Estimates, from a fitted model

Columns: ML-estimated band gap [electron volts]; ML-estimated formation enthalpy [eV/at.]
Br(SO3)F 3.34 -0.92
NdBiSeSO 0.57 -1.80
Pt0.05Ru0.95O2 0.56 -1.05
Sr0.2Ca4.8MnSi9Pb9O33 3.31 -2.57
Sn2PBr0.7Cl0.3O4 (Ama2) 3.43 -1.81
Ag2TlInS3 1.77 -0.41
TaCr2O6 1.65 -2.57
In0.93Ga0.07CuS2 1.53 -0.62
ZnInPSe (R3m) 1.84 -0.61
Ce0.95Nd0.05KSe4 1.51 -1.39
SnO0.15Se0.85 0.87 -0.54
Tl3Cu4Ag3Ge2Se12 0.77 -0.25
Mg0.96Sr0.04Te 3.48 -1.10
In0.9Al0.1N 1.30 -0.22
Cd0.01In0.97Te0.03As0.99 0.53 -0.28
Ruddlesden–Popper Ba3Zr2O7 4.59 -3.55